Machine-learning estimates, not calculations

{"formula": "Hf0.5Zr0.5O2 in hafnia's polar orthorhombic form, with Hf and Zr in alternate (001) planes", "case": "C on Hf's site next to In on Hf's site", "xc": "ML-HSE06", "remark": "shallow levels aren't counted", "transition level above valence band (+1/0) [eV]": 0.97}
{"formula": "beta-Ga2O3", "case": "K_Ga-O_i pair", "xc": "estimated HSE06", "remark": "shallow levels aren't counted", "location of ε(-2/-4) above the valence band edge [eV]": 3.83}